# Output of a DFT surrogate for materials that may not exist (not simulated directly)

According to ML-r2SCAN, hexagonal Re2Pt4N [P6_3/mmc] has a formation energy of -0.01 eV per atom. At the ML-HSE06+SOC level, Ga0.9375In0.0625Sb/GaSb, (001) orientation, at the in-plane lattice constant of InP (remark: this method failed a lab check) shows a hole barrier from the first layer into the second of 0.03 eV. According to ML-r2SCAN, tetragonal Ba3SrSn2As6Ru8 [I-4m2] has a predicted band gap of 0.00 eV. According to ML-r²SCAN+rVV10 with HSE06 band edges, the tetragonal SnO(001)/orthorhombic AlGaN2(100) [wurtzite (11-20)] heterojunction has a valence offset (film less substrate) of 1.64 eV. At the ML-RPBE level, the (11-20) surface of rhombohedral NpMo6S8 [R-3] shows an adsorption energy of CO by RPBE of -1.00 eV. At the ML-r²SCAN+rVV10 with HSE06 band edges level, the ε-GaSe(0001)/cubic Cu3NbSe4(110) heterojunction shows a valence offset (film less substrate) of -0.65 eV. According to ML-r2SCAN, the (10-14) surface of V2WRh9 [R-3m] has a work function of 4.59 eV. At the ML-r²SCAN+rVV10 level, the MnP-type PtSi(111)/Ga(010) interface (remark: this method failed a lab check) shows a work of separation of 2.18 J/m². According to ML-HSE06, P on O's site in Y3ScO6 [Ia-3] (remark: further charges may be stable) has a transition level above valence band (0/-1) of 3.26 eV. According to ML-r²SCAN+rVV10, orthorhombic germanium diarsenide [Pnma] has a hole mass of 0.49 m_e. According to ML-r²SCAN+rVV10 with HSE06 band edges, the chalcopyrite MgGeP2(001)/cubic CaS(100) heterojunction has a valence offset (film less substrate) of 1.39 eV. According to ML-r²SCAN+rVV10, glassy Hf28Sc5.9Zr5.5O30.3N30.3 (remark: a learned potential made the glass) has a formation energy of -2.70 eV/atom.